# Learned estimates of DFT results

| formula | symmetry | case | theory | diffusion energy barrier [eV] |
|---|---|---|---|---|
| tetragonal B2OTe2 | P4/nmm | B_i diffusion, ion charge: 3, path: the easiest | ML-r2SCAN+rVV10 on a learned potential's paths | 0.85 |
| orthorhombic magnesium aluminate (MgAl2O4) | Pnma | magnesium vacancy diffusion, ion charge: 2, path: the easiest | ML-r2SCAN on a learned potential's paths | 0.99 |
| tetragonal ordered Zn0.5Mg0.5Se | I-42d | zinc vacancy diffusion, ion charge: 2, path: the easiest | ML-HSE06 on a learned potential's paths | 1.00 |
| cubic beryllium sulfide (BeS) | F-43m | Be_i diffusion, ion charge: 2, path: the easiest | ML-HSE06 on a learned potential's paths | 0.78 |
| tetragonal K2Ba2OTe2 | I4/mmm | oxygen vacancy diffusion, ion charge: -2, path: the easiest | ML-r2SCAN on a learned potential's paths | 1.32 |
| hexagonal Ga3Sn | P63/mmc | gallium vacancy diffusion, path: the easiest | ML-r2SCAN on a learned potential's paths | 0.21 |
| AgGaSe2 | I-42d | Ag migration by the interstitial mechanism, charge: 1, path: the easiest | ML-HSE06 on a learned potential's paths | 0.04 |
| monoclinic TlCoF5 | C2/c | F_i diffusion, ion charge: -1, path: the easiest | ML-r2SCAN on a learned potential's paths | 0.31 |
| rhombohedral CdBeS2 | R3m | S_i diffusion, path: the easiest | ML-HSE06 on a learned potential's paths | 0.48 |
| monoclinic niobium pentoxide (Nb2O5) | P21/m | oxygen vacancy diffusion, ion charge: -2, path: the easiest | ML-r2SCAN+rVV10 on a learned potential's paths | 0.99 |
| tetragonal LiHgPS4 | I-4 | P_i diffusion, ion charge: 1, path: the easiest | ML-r2SCAN on a learned potential's paths | 0.74 |
| Sr2Mg2Bi3 | C2/m | Mg migration by the vacancy mechanism, charge: 3, path: the easiest | ML-r2SCAN on a learned potential's paths | 0.87 |